Surrogate-model predictions

{"formula": "TaSi₂(0001)/Sr₄As₂O(101) junction", "xc": "ML-estimated r2SCAN+rVV10", "remark": "this method failed a lab check: work of separation", "work of separation [J/m²]": 1.39}
{"formula": "TbHg(110)/Pa(101) junction", "xc": "ML-estimated r2SCAN+rVV10", "work of separation [J/m²]": 2.87}
{"formula": "BaPd(010)/NbTe₂(201̄) junction", "xc": "ML-estimated r2SCAN+rVV10", "work of separation [J/m²]": 1.1}
{"formula": "Ibam SiSe2(100) on F-43m CdSe(100)", "xc": "ML-estimated r2SCAN+rVV10", "work of separation [J/m²]": 0.21}
{"formula": "RbN₃(001)/ZnTe(100) junction", "xc": "ML-estimated r2SCAN+rVV10", "work of separation [J/m²]": 0.9}
{"formula": "BaBr₂(100)/AlF₃(011̄2) junction", "xc": "ML-estimated r2SCAN+rVV10", "work of separation [J/m²]": 0.9}
{"formula": "FeNi(101)/Ca₂SnO₄(101) junction", "xc": "ML-estimated r2SCAN+rVV10", "remark": "this method failed a lab check: work of separation", "work of separation [J/m²]": 1.41}
{"formula": "Ag₂O(110)/Ag₂SO₄(011) junction", "xc": "ML-estimated r2SCAN+rVV10", "work of separation [J/m²]": 1.09}